# Predictions of a model fitted to DFT for possibly hypothetical materials (not first-principles results)

A Fe dopant on a Zn site (FeZn) in monoclinic CaZnSi2O6 in C2/c, no. 15 was studied in ML-r2SCAN with HSE06 band edges (remark: further charges may be stable), where its (0/−) defect level above the top of the valence band equals 5.8 eV.

hexagonal Ca6VIr9Rh2 in P-6, no. 174 was studied in ML-r2SCAN, where its compression modulus equals 148 GPa.

A (11-2) slab of monoclinic Co2V4O9 in Cc, no. 9 was studied in ML-r2SCAN, where its surface energy equals 1.2 J/m^2.

Hf3SiC2 in Imm2 was studied in ML-r2SCAN, where its mean linear CTE at 300 K equals 6 ppm/°C.

Within ML-r2SCAN with HSE06 band edges, Cu2Sb on Si (001), with Mo segregation (remark: this method failed a lab check) is found to have a barrier height Φ_Bn of 0.5 eV.

Within ML-r2SCAN+rVV10, tetragonal Zr5Bi4 in I4/m, no. 87 is found to have an ω_p of 2.6 eV.

amorphous Fe41Hf26Ti24La9 oxide was studied in ML-r2SCAN+rVV10 (remark: a learned potential made the glass), where its formation energy E_f equals -3.1 eV per atom.

Al3Re on amorphous HfSiO4 with 7 O/nm² between them was studied in ML-r2SCAN (remark: a learned potential made the glass), where its unrelaxed work of separation equals 1.9 J/m^2.

the Ir (001)–rock salt-type KCl (001) interface was studied in ML-r2SCAN+rVV10 (remark: this method failed a lab check), where its work of interfacial separation per unit area equals 0.5 J/m^2.

The neutral Li vacancy (VLi) in monoclinic Li4AlOsO6 in C2, no. 5 (lithium chemical potential at its upper limit) was studied in ML-r2SCAN, where its defect formation energy equals 3.6 eV.

The (110) surface of Pb15Ti16SnO48 in P4mm was studied in ML-r2SCAN, where its surface energy equals 1.0 J/m^2.

Within ML-r2SCAN, the (010) surface of Ba5Te6 in Cmmm is found to have a surface energy of 0.3 J/m^2.